Estimated by a model fitted to DFT

wurtzite ZnO, P_O-Re_Zn complex | ML-predicted HSE06 | binding energy (positive if they attract) (Fermi level at mid-gap): 1.98 eV
wurtzite GaN (space group P63mc), substitutional Y on the Ga site with S occupying one N site as its nearest neighbour | estimated HSE06 | E_B (neutral): -0.15 eV
Si2N2O (space group Cmc21), niobium replacing a silicon atom beside iodine on the nitrogen site | ML-predicted HSE06 | binding energy in the neutral charge state: 1.12 eV
polar orthorhombic HfO2 (space group Pca21), substitutional Lu on the Hf sublattice next to Na in place of one Hf atom | surrogate HSE06 | fixed-charge binding energy (q = 0): 0.67 eV
sphalerite ZnTe, nearest-neighbour configuration of Si at a site normally held by Te and Sc substituting for Zn | ML-HSE06 | complex binding energy, Sc_Zn(+1) + Si_Te(-2) → Sc_Zn–Si_Te(-1): 0.97 eV
2H-WSe2 (space group P63/mmc), Sc at a site normally held by W adjacent to one Be atom in place of a host W atom | ML-predicted HSE06 | binding energy for Be_W(0) + Sc_W(+1) → Be_W–Sc_W(+1): 1.27 eV
BN (space group F-43m), complex of Si substituting for B and F at an interstitial site at nearest-neighbour separation | surrogate HSE06 | binding energy of the complex formed via Si_B(+1) + F_i(0) → Si_B–F_i(+1): 0.39 eV
4H-SiC, nearest-neighbour pair of a single S atom replacing C and substitutional N on the Si site | ML-predicted HSE06 | binding energy (attraction positive) for N_Si(-1) + S_C(+1) → N_Si–S_C(0): 2.87 eV
rhombohedral LaAlO3, W-on-La substitution and substitutional Ge on the Al site on neighbouring sites | ML-estimated HSE06 | binding energy of the neutral pair: 0.47 eV
alpha-quartz SiO2 (space group P3221), K_Si-Li_i pair | ML-predicted HSE06 | complex binding energy with E_F at the valence band's top: 0.06 eV
bulk 2H-MoS2, substitutional N on the S site paired with Li substituting for Mo at nearest-neighbour distance | estimated HSE06 | binding energy (positive if they attract) (between neutral defects): 0.74 eV
zinc-blende ZnS, niobium on the zinc site paired with silicon in place of one sulfur atom | ML-predicted HSE06 | binding energy of the +1 complex: 0.53 eV
wurtzite BeO, nearest-neighbor pair of a Na interstitial and a Na atom occupying a Be site | ML-HSE06 | equilibrium binding energy at mid-gap: 1.04 eV
monoclinic ZrO2 (space group P21/c), Ca on Zr's site next to Te on O's site | ML-HSE06 | reaction energy gain for Ca_Zr(-2) + Te_O(+2) → Ca_Zr–Te_O(0): 1.68 eV
silicon, complex of the F_i defect and an interstitial Cr atom at nearest-neighbour separation | estimated HSE06 | neutral binding energy: 1.73 eV
c-In2O3, nearest-neighbor pair of calcium on the indium site and beryllium at an indium site | ML-estimated HSE06 | defect-pair binding energy for Be_In(+1) + Ca_In(-1) → Be_In–Ca_In(0): 1.1 eV